Output of a DFT surrogate for possibly hypothetical materials (not calculations)

Ni2In3 on Ge(111) | ML-DFT-r2SCAN | interface energy: 0.74 J/m²
Sr2NiO2F2 (space group P-4m2) | ML-DFT-r2SCAN | shear modulus: 50 GPa
LiSrSbS3 (space group P21/c, #14) | ML-DFT-r2SCAN (remark: without LO-TO splitting) | highest zone-center phonon frequency: 394 cm⁻¹
Ca3BN3 (space group P63/mmc), (11-20) surface | ML-r2SCAN+rVV10 | surface energy: 1.11 J/m²
calcium manganese gallium sulfide (Ca2MnGaS5) (space group Cmc21, #36) | ML-DFT-r2SCAN | bulk modulus: 51.0 GPa
lutetium hafnium nitride (Lu3Hf2N4) (space group P-3m1, #164), (01-11) face | ML-DFT-r2SCAN | surface energy: 1.48 J/m²
TiAl(110) [P4/mmm]/La2Zr2O7(110) [Fd-3m] | ML-r2SCAN+rVV10 with HSE06 band edges (remark: this method failed a lab check) | electron barrier: 1.50 eV
nickel telluride (Ni3Te) (space group Cmcm, #63) | ML-DFT-r2SCAN | plasma frequency: 3.63 eV
MgTi2O2(PO4)2 (space group P21/c), H on O's site | ML-DFT-HSE06 (remark: further charges may be stable) | transition level above valence band (+1/0): 3.71 eV
AlN(0001) contacted by PtIn2 | ML-r2SCAN with HSE06 band edges (remark: this method failed a lab check) | electron barrier: 2.65 eV
RbZnAsO4 (space group P21, #4) | ML-DFT-r2SCAN | electronic permittivity: 2.70
La-Ir-Cu compound LaIrCu (space group I41md, #109) | ML-PBEsol with spin–orbit coupling | resistivity at 300 K: 55 μΩ cm